Machine-learning estimates, not calculations

Compound, Space group, System, Theory, Result
4H-SiC, -, pair made of a vanadium atom occupying a Si lattice site and an I atom occupying a C lattice site, ML-predicted HSE06, binding energy Eb for I_C[2+] + vanadium_Si[0] ⇌ (I_C–vanadium_Si)[2+] (energy cost of separating the pair) 2.37 eV
o-HfO2, Pca21, pair made of a native O interstitial and an I atom occupying an O lattice site (O_i–I_O), ML-predicted HSE06, binding energy Eb for I_O[-] + O_i[2-] ⇌ (I_O–O_i)[3-] (energy cost of separating the pair) 0.73 eV